Estimates, from a fitted model

Each compound, then its ML-estimated energy gap [electron volts]
LiTe$_2$O$_6$ 3.09
RbYSiS4 3.65
InLiS6Ti2 1.04
Li$_2$Al$_3$AsO$_8$ 6.16
Li3In3SiS8 3.45
Sr$_2$SmTaO$_6$ 4.44
GdHg$_3$(TeCl$_3$)$_2$ 2.93
Na6AlCdC6BrO3 3.51
Ba3Fe4Se3O9Au3 1.53
CuZr0.06C0.94SNI0.01 3.62
TaTlS2.7Se0.3 0.79
Sr4AlB3S10 3.47
ScAgSe$_2$ 1.35
K$_3$V$_3$(YO$_6$)$_2$ 3.29
Rb$_{1.54}$Cu$_{1.65}$Ti$_{6.35}$O$_{16}$ 2.06
Na0.02K0.98HF2 (R-3m) 10.40
Rb2Ho4Cu2SnS10 1.78
Ti0.3Cr0.7O2 0.79
MnCu$_6$O$_8$ 1.30
SrNdFeO$_4$ 2.25
RbBa$_2$SbSe$_4$ 1.89
Cs$_3$Zr$_{1.92}$Ti$_{0.08}$P$_5$O$_{18}$ 4.99
Sr$_2$Sc$_2$Co$_4$O$_{11}$ 0.94
Rb$_2$VCuS$_3$N 1.69